Approximate values from a learned model for materials that may not exist (not first-principles results)

crystal; symmetry; method; plasma frequency [eV]
Ni2Cu3Al3; P-62m; ML-r²SCAN; 5.58
BaAg4Ga2; R3m; ML-r²SCAN; 4.24
Y6GaAs2Se3; C2/m, monoclinic; ML-r²SCAN; 3.16
Er2Rh2Cu; P4/mbm; ML-r²SCAN; 3.63
La2YAl2; Immm, orthorhombic; ML-r²SCAN; 2.66
Zr6BS2; Pnnm, orthorhombic; ML-r²SCAN; 2.02
Mg4ScTiZn18; R-3m, rhombohedral; ML-r²SCAN; 3.65
CoRh4Ir4; P6_3cm, hexagonal; ML-r²SCAN; 4.57
Nb2Zn3Ni2Rh2; Cmmm; ML-r²SCAN; 3.15
Ba2Zn15Al2; R-3m, rhombohedral; ML-r²SCAN; 3.92
Ba2CuNiMn2N3; Immm, orthorhombic; ML-r²SCAN; 1.57
Mg2ScZn2Au; P6_3/mmc, hexagonal; ML-r²SCAN; 4.48
ordered Sr0.5Ca0.5Pd2In; P-6m2, hexagonal; ML-r²SCAN; 5.57
Sc3Cr2Mn; P4/mmm, tetragonal; ML-r²SCAN; 3.27
BaRaMgScO6; Pca2_1, orthorhombic; ML-r²SCAN; 1.25
SrLa2AlN; P4/mmm, tetragonal; ML-r2SCAN+rVV10; 1.95
MoTiN2; I4/mmm, tetragonal; ML-r²SCAN; 6.42
ScPdPtAu; I-4m2, tetragonal; ML-r²SCAN; 4.80
BaSrCaGaGe4; P4/mmm; ML-r²SCAN; 3.69
SrAg9In3; C2/m, monoclinic; ML-r²SCAN; 5.17
Ca2IrGa7; P-4m2; ML-r²SCAN; 4.76
CoV2Te6; C2/m; ML-r2SCAN+rVV10; 1.97
Fe5Cu; Cmmm, orthorhombic; ML-r²SCAN; 6.06
LaPd2Zn; Fm-3m, cubic; ML-r²SCAN; 5.18
Tl4Fe3Pd3S4; R-3m; ML-r²SCAN; 1.95
MoCr2MnAl2; P4mm, tetragonal; ML-r²SCAN; 2.27
Hf4Ga5NiAg; P2/m; ML-r²SCAN; 3.06
Mg3Cu9Si12Rh5; Cm; ML-r²SCAN; 3.14
SnTiAl2; Pnma; ML-r²SCAN; 2.50
Y2Lu2Si12NiPt; Cmmm, orthorhombic; ML-r²SCAN; 4.05
MnAgZn4; P4/mmm, tetragonal; ML-r²SCAN; 6.41
Ag2Fe3; P63/mmc; ML-r²SCAN; 5.58